Estimates, from a fitted model

For each compound: ML-estimated lattice part of the thermal conductivity [W m⁻¹ K⁻¹]; ML-estimated formation energy [eV/atom]; ML-estimated Hill shear modulus [GPa]; ML-estimated Young's modulus [GPa]
Cu0.46Ag0.54InTe2 is 2.0, -0.31, 17, 44.6
SnAu3S6 (P6_3/mcm, #193) is 2.2, -0.14, 17, 42.3
CuIn0.59Al0.41Te2 is 4.1, -0.39, 22, 56
Ce0.91Fe4Sb11.91As0.06 is 1.5, -0.23, 59, 142
MgZn4Rh is 2.1, -0.32, 46, 126
SrP0.15Ni2As1.85 is 3.5, -0.70, 32, 82
Ca0.882Yb0.098Fe4Sb12.08 is 1.4, -0.19, 52, 123
Ge0.3Sb2Te0.7Ru is 1.7, -0.29, 48, 121